Estimates, from a fitted model

# ML-estimated band gap [eV]; ML-estimated Debye temperature θ_D [K]; ML-estimated heat conductivity [W m⁻¹ K⁻¹]; ML-estimated static dielectric constant; ML-estimated bulk modulus B [gigapascals]
dipotassium pentaselenide 1.64 173 0.90 10.1 16.7
EuEr0.75B0.25CuS3 1.90 267 1.31 13.4 62
BaPr0.99Sm0.01CuS3 2.18 267 1.07 14.2 55
NaCaCO3F 6.78 443 2.55 10.1 59
Mg4Ga3Sb3SeO16 4.01 517 3.22 10.5 141
Tb2Se0.25S2.75 2.59 284 1.46 17.3 81
Li2BeAgC5S5N5 3.75 222 1.74 5.6 14.6
Bi2ClO2F 3.42 218 1.00 46.0 66
Na2Cd3(SiS4)2 3.21 246 1.14 9.2 35.2
Li3Mn3Sb3P2Se14 1.41 184 1.04 16.8 28.8
Li0.75ZnPAg0.25S4 2.91 288 1.27 8.1 35.1
CsLuS1.96Se0.04 3.72 237 1.79 10.9 48.4
Na2BiAs2S7 1.77 210 0.81 18.2 23.4
Ge4Te3S 0.66 211 1.00 81 36.6
SbCuSCl2 1.72 228 0.95 25.0 35.3
Tb0.8Nd0.2H3O3 5.40 399 2.39 13.2 72